Estimated by a model fitted to DFT

formula; method; remark; work of separation [J/m²]
Pm-3m Ni3Si(100) on C2/c Cu6Sn5(100); estimated r2SCAN+rVV10; -; 3.5
I41/amd Mo2N(001) on Cmcm NiB(110); estimated r2SCAN+rVV10; -; 3.5
rhombohedral MgPdF6(01-12)/rhombohedral Ca2PI(0001); estimated r2SCAN+rVV10; -; 0.5
AgMg(110) on GeO2(0001) (quartz structure); estimated r2SCAN+rVV10; this method failed a lab check: a work of adhesion's change between two substrates; 0.6
3C-Ag(111)/cubic GeTe(100); estimated r2SCAN+rVV10; this method failed a lab check: work of separation; 1.1
monoclinic YNbO4(010)/β-TeO3(01-12); estimated r2SCAN+rVV10; -; 1
C2/m Sr2Ru3O10(10-1) on Fd-3m YNi2(100); estimated r2SCAN+rVV10; -; 3.9
Pt(001) on TaN(10−11) (ε-TaN structure); estimated r2SCAN+rVV10; this method has passed no lab check, and failed one on pairs that react; 4.1
P42/mnm TaO2(110) on P63/mmc LaSeF(0001); estimated r2SCAN+rVV10; this method failed a lab check: work of separation; 1.6
orthorhombic NbB(010)/cementite-type Cr3C(010); estimated r2SCAN+rVV10; -; 5.7
rock-salt NbN(100)/orthorhombic Zn2SnO4(001) [spinel (100)]; estimated r2SCAN+rVV10; this method failed a lab check: work of separation; 2.5
CuAu-I-type MnPt(101)/inverse perovskite Ti3InN(100); estimated r2SCAN+rVV10; -; 3.5
hexagonal Ru7B3(10-10)/rhombohedral AlF3(01-12); estimated r2SCAN+rVV10; this method failed a lab check: work of separation; 0.6
tetragonal MgSiAs2(001)/orthorhombic CsPbBr3(010); estimated r2SCAN+rVV10; -; 0.7
orthorhombic V3B4(112)/δ-TaNi3(010); estimated r2SCAN+rVV10; -; 4.7
cubic HfRu(111)/NiAs-type RhTe(10-11); estimated r2SCAN+rVV10; -; 3.6
cubic LiZn(110)/hexagonal BN(0001); estimated r2SCAN+rVV10; this method failed a lab check: work of separation; 0.3
orthorhombic TiSi(001)/cubic TiRu(111); estimated r2SCAN+rVV10; -; 3.8
I-42d CuAlTe2(001) on F-43m CdSe(100); estimated r2SCAN+rVV10; -; 1.4
P63/mmc Co(0001) on P63/mmc MoS2(0001); estimated r2SCAN+rVV10; this method failed a lab check: work of separation; 1.2
P213 PdGa(100) on Im-3m V(110); estimated r2SCAN+rVV10; -; 3.7
tetragonal Ta4N5(001)/body-centered cubic Ta(110); estimated r2SCAN+rVV10; -; 3.4
Mg(0001) coating on delafossite-structured PdCoO2(01−11); estimated r2SCAN+rVV10; this method has passed no lab check, and failed one on pairs that react; 3.2
wurtzite CuI(10-10)/hexagonal CdS(10-10); estimated r2SCAN+rVV10; -; 0.7
cubic NdB6(111)/cubic LaB6(111); estimated r2SCAN+rVV10; -; 3
La(111) on Nb2C(0001) (anti-CdI2 structure); estimated r2SCAN+rVV10; this method has passed no lab check, and failed one on pairs that react; 3
D8m W5Si3(100)/hexagonal LiPd(0001); estimated r2SCAN+rVV10; -; 3.1
Pnma SrRuO3(010) on Pm-3m TlBr(100); estimated r2SCAN+rVV10; this method failed a lab check: work of separation; 0.8
face-centered cubic Pb(111)/orthorhombic CoB(001); estimated r2SCAN+rVV10; -; 2.4
orthorhombic Pt3Ge2(001)/Fe2P-type Pd2Si(10-10); estimated r2SCAN+rVV10; -; 2.6
Ca(001) coating on sinoite-structured Si2N2O(110); estimated r2SCAN+rVV10; this method failed its lab check; 2.4
rhombohedral InSe(0001)/orthorhombic BaCu2S2(100); estimated r2SCAN+rVV10; -; 0.5